Estimates, from a fitted model

Table. ML-estimated bandgap [eV].
Ba4I0.48OBr5.52 = 5.58
Cs6SI4 = 3.83
Li2BaTa2O7 = 3.82
Ge1.95MgTe0.05O5 = 5.02
Cl6NaRb2V = 2.60
Cs3Sb1.74Bi0.26I9 = 1.93
tin(II) nitride = 0.76
AgCl0.25I0.75 = 2.58
In1.84Ga0.16CuS3.5 = 1.54
Rb3GdZr2O6 = 4.01
RbGe2Bi3Te7 = 0.31
Sr2.63La0.37Ge0.6Sb2.4Se8 = 1.08
Mg5Sc4Al6Se8S12 = 2.83
SbCuHgSe3 = 0.90
NaBi(SbSe3)2 = 0.84
MgCaGeS4 = 3.10
Bi0.46Sb1.54Se2.9S0.1 = 0.99
Fe3GaO6 = 2.22
Sr(CoO2)2 = 1.36
Pr3WO6Cl2.55Br0.45 = 3.48
Cr5S0.32Se7.68Tl = 0.70
Na3Bi0.97Sb0.03 = 0.18
CaZrO0.47S2.53 = 2.40
Rb2ZrBr6 = 3.41
BaErAgO3 [C2/m] = 3.35
KTm(TeO3)2 = 3.71
NaLaO3 = 4.13
Rb2SrGeS4 = 3.65
TaNa7S6 = 2.86
Cu0.94Ag0.06Cl = 3.22
La4Os6S19 = 0.58
Sr3.88Ba0.12V2Se6O21 = 2.89